Predictions of a model fitted to DFT for known or invented materials (not calculations)

| compound | space group | functional | imaginary part of the dielectric constant due to interband transitions at 1.5 eV |
|---|---|---|---|
| Ca-Pd-Co compound CaPdCo | Pbcm, no. 57 | ML-r2SCAN | 23 |
| La-Ag-Mg-Zn compound La2AgMg2Zn3 | P-4m2, no. 115 | ML-r2SCAN | 25 |
| Al11Fe2Si3Au18 | Pmn21 | ML-r2SCAN | 32 |
| Pd-Zn-Ag compound Pd4Zn5Ag | C2/m, no. 12 | ML-r2SCAN | 9 |
| Ti5N2 | C2/c | ML-r2SCAN | 24 |
| Ce2Sb3AlGe4 | P-4m2 | ML-r2SCAN | 29 |
| Mg-Ga-Ag-Pd compound Mg6Ga14Ag3Pd | R3m, no. 160 | ML-r2SCAN | 42 |
| Ca2Sc3PtY4 | P-4m2 | ML-r2SCAN | 20 |
| V2Mn3Al3 | Immm | ML-r2SCAN | 27 |
| Sr2Au2AsP | P-6m2 | ML-r2SCAN | 5.9 |
| YSc2Ni4Ge4 (yttrium scandium nickel germanide) | Immm, no. 71 | ML-r2SCAN | 22 |
| BaPdCoP2 | I-4m2 | ML-r2SCAN | 12 |
| CuO2 | Pa-3 | ML-r2SCAN | 7 |
| Nb-Cu-Zn-In compound Nb2Cu4ZnIn | R-3m, no. 166 | ML-r2SCAN | 22 |
| AcPd3C | Pm-3m | ML-r2SCAN | 11 |
| HfMg5N5 (hafnium magnesium nitride) | C2/m, no. 12 | ML-r2SCAN | 1.8 |
| CoV2Te6 (cobalt vanadium telluride) | C2/m, no. 12 | ML-r2SCAN+rVV10 | 15 |
| Pd-Y-Ga compound Pd3YGa4 | R3, no. 146 | ML-r2SCAN | 26 |
| Sr3In4Ge4 | I-4c2 | ML-r2SCAN | 23 |
| Li2CoO (lithium cobalt oxide) | Fm-3m, no. 225 | ML-r2SCAN | 11 |
| Hf-Nb-Ru compound HfNb5Ru6 | Cmmm, no. 65 | ML-r2SCAN | 25 |
| Sc-Mg-Ir compound Sc5MgIr6 | P4/nmm, no. 129 | ML-r2SCAN | 27 |
| BIr2Cu | P4/mmm | ML-r2SCAN | 20 |
| Ba3CrSi3Ni3W7 | P-4m2, no. 115 | ML-r2SCAN | 23 |